Estimates, from a fitted model

Columns: ML-estimated volume per atom [Å³]; ML-estimated linear thermal expansion coefficient [10⁻⁶/K]; ML-estimated Debye temperature [K]; ML-estimated formation enthalpy [eV per atom]; ML-estimated thermal conductivity [W m⁻¹ K⁻¹]
Cs2MnH2Se2O8F2 (P-1) = 16.34 24.3 207 -1.57 0.92
Cs3Re3Se4I4 = 36.9 29.9 104 -0.85 0.56
Y2GaP2 = 21.9 11.4 355 -1.36 9.0
Ba13Dy8Zn4Pt4O36.92S0.08 = 14.90 11.1 356 -2.81 1.61
NIrGa = 12.33 6.7 333 -0.29 16.6
NaAl3As2H4O12 = 9.70 9.9 584 -2.14 3.13
Tm7Ce2S2 = 27.5 12.5 195 -0.82 2.54
DyBIr3 = 14.60 7.5 292 -0.66 15.6
Ni2SiFe2O7 = 10.01 8.7 601 -1.92 6.4
Cs2SnSe4 = 37.3 26.6 126 -0.92 0.50
Na2H2PtC4SN4 = 15.33 26.9 224 -0.11 1.46
CsHoGeS4 (P212121) = 27.3 17.4 203 -1.49 1.02
Cd0.88Mg0.12SF0.06 = 24.1 5.0 223 -0.90 3.05
LiCu = 13.30 29.4 283 -0.05 118
Ag2Te2HC2N2Cl = 20.7 22.2 140 0.08 0.81
NaZn(OH)3·3H2O = 8.86 21.4 390 -1.23 1.73
LiZn4Sb3O12 = 11.12 10.1 474 -1.80 4.17
H4K4O23S5Te2 = 13.56 29.0 283 -1.56 1.01
Ba3H8Ir2O4F14 = 12.15 20.6 255 -2.22 1.20
Cr4Ga2O15 = 14.16 13.4 356 -1.71 3.83
K3Bi2Cl9 = 30.4 31.9 167 -1.56 0.476
Ba6BrClH4O = 27.2 23.0 182 -1.44 2.06
MnGaFeO4 = 10.87 7.1 532 -2.03 6.3
GeH8I4N4 = 17.61 29.0 167 -0.27 1.19
AlInH5C5Cl3 = 16.01 26.2 189 -0.31 1.77
Ca2Zr9P4 = 20.4 10.1 338 -1.03 10.3
CsGeAsO5 = 16.33 12.3 336 -1.88 2.23
LiMgSnS (No. 216) = 20.9 18.8 303 -0.88 4.85
MnH2C6N2O4 = 12.00 16.6 313 -0.52 3.08
Si2AsH14C5O2F3 = 10.60 27.3 258 -0.77 1.88
CuCS0.2O0.8NI0.01 (No. 160) = 14.97 19.7 228 -0.23 1.34
TiMnS2O8 = 12.47 8.6 442 -2.05 2.30